Estimated by a model fitted to DFT

At the ML-HSE06 level, C replacing a Hf atom next to Sn at a Hf site in zircon-type HfSiO4 (remark: shallow levels aren't counted) shows a -4/-6 level below the conduction band minimum of 0.48 eV. At the estimated HSE06 level, the first-neighbour pair formed by one Zr atom in place of a host Hf atom and Fe at a site normally held by Hf in monoclinic HfO2 (remark: shallow levels aren't counted) shows a depth of the +1/0 level below the CBM of 4.96 eV. According to surrogate HSE06, Ga substituting for Si next to La in place of one C atom in 4H-SiC (remark: shallow levels aren't counted) has a transition level below conduction band (+2/+1) of 2.22 eV. At the estimated HSE06 level, Ag on Si's site next to As on O's site in α-quartz SiO2 (remark: shallow levels aren't counted) shows a transition level below conduction band (-1/-2) of 2.64 eV. At the ML-HSE06 level, a nearest-neighbor pair of an oxygen interstitial and substitutional manganese on the gallium sublattice in wurtzite GaN in P63mc (remark: shallow levels aren't counted) shows a depth of the -1/-2 level below the CBM of 0.36 eV. At the ML-predicted HSE06 level, a nearest-neighbor pair of a potassium interstitial and the germanium vacancy in diamond-cubic Ge in Fd-3m (remark: shallow levels aren't counted) shows a distance of the -2/-3 level below the conduction band of 0.25 eV. According to ML-predicted HSE06, Ge on Ti's site next to Zn on Ti's site in rutile TiO2 in P42/mnm (remark: shallow levels aren't counted) has a +1/0 level below the conduction band minimum of 3.12 eV. According to surrogate HSE06, strontium replacing a gallium atom paired with a zinc atom occupying a gallium site in beta-Ga2O3 (remark: shallow levels aren't counted) has a transition level below conduction band (-1/-2) of 2.55 eV. According to ML-HSE06, S on O's site next to Zn on In's site in c-In2O3 (remark: shallow levels aren't counted) has a +1/-1 thermodynamic level below the CBM of 0.53 eV. According to ML-HSE06, the Al_Mo-Sr_Mo complex in 2H-MoS2 (remark: shallow levels aren't counted) has a transition level below conduction band (-1/-2) of 0.8 eV. According to ML-HSE06, Ag on Zr's site next to interstitial N in monoclinic ZrO2 (remark: shallow levels aren't counted) has a transition level below conduction band (+2/+1) of 4.2 eV. According to estimated HSE06, antimony on the magnesium site paired with an yttrium atom occupying a magnesium site in MgO in Fm-3m (remark: shallow levels aren't counted) has a charge transition level (+3/+2) below the conduction band minimum of 4.07 eV.